At the ML-r2SCANh level, MnIrP₈ (No. 2) shows an E_form of -0.4 eV per atom.
According to ML-r2SCAN, Ca4ScNb3N8 (R-3m) has an E_form of -1.5 eV per atom.
According to ML-PBEsol, Hf₆V₇ (No. 166) has an E_form of 0.1 eV per atom.
According to ML-r2SCAN, NbFe₂Rh (No. 216) has an E_form of -0.1 eV per atom.
According to ML-r2SCAN, Na₂YNb₅O₁₅ (No. 127) has an E_form of -3.0 eV per atom.
According to ML-r2SCAN, Sn₃Rh₅ (No. 229) has an E_form of -0.4 eV per atom.
According to ML-r2SCAN, NbRh₂Ag (No. 139) has an E_form of -0.3 eV per atom.
At the ML-r2SCAN+U level, CoCu₃Si₄F₂₄ (No. 4) shows an E_form of -2.9 eV per atom.
At the ML-r2SCAN level, Rh2PtZn3 (P4/mmm) shows an E_form of -0.5 eV per atom.
At the ML-r2SCAN level, VMnPtMg (No. 216) shows an E_form of -0.5 eV per atom.
At the ML-r2SCAN+rVV10 level, C₂₂H₃₈O₆ (No. 1) shows an E_form of -0.3 eV per atom.
According to ML-r2SCAN, Ag₂GeRhF₈ (No. 10) has an E_form of -1.9 eV per atom.
According to ML-r2SCAN, La₂₁Hf₇TlCdSb₃₆ (No. 147) has an E_form of -1.1 eV per atom.
According to ML-r2SCAN, Sc2Zr3H4O2 (Imm2) has an E_form of -1.5 eV per atom.
At the ML-r2SCAN level, Pt₅Ga₂Co (No. 55) shows an E_form of -0.5 eV per atom.
According to ML-r2SCAN, BaScIO₆ (No. 12) has an E_form of -2.1 eV per atom.